Estimates, from a fitted model

Columns: ML-estimated highest phonon frequency [cm-1]; ML-estimated melting point [K]
Li2Eu1.334Gd0.116Ta3O10 850 1792
PdZrF6 630 924
Ag1 Cs2 I6 In1 160 732
Be1 Cl4 Cs2 520 744
Al1 Ba4 N3 O1 760 1376
Ni2 Sb2 Sr1 210 1431
ordered K$_{0.5}$Li$_{1.5}$Te 330 1160
Na$_{0.64}$Mg$_{3}$Ni$_{2.36}$O$_{8}$ 700 1589
Co$_{2.831}$Mg$_{0.149}$O$_{4}$ (Fd-3m) 680 1927
Sr$_{2}$Al$_{0.82}$Mn$_{1.18}$O$_{5}$ 780 2027
Li3Sm2H9 1400 1053
Cl6 Cs2 O3 Ru1 Te1 830 556
Tb$_{1.69}$Ba$_{0.001}$V$_{0.309}$O$_{4}$ 770 2082
CaAgF4 480 1145
Mn5 O32 P4 Ru3 Tb6 1100 1633